Estimated by a model fitted to DFT

At the ML-HSE06 level, interstitial C next to interstitial H in monoclinic HfO2 (remark: shallow levels aren't counted) shows a +5/+3 level, VBM-referenced of 2.35 eV.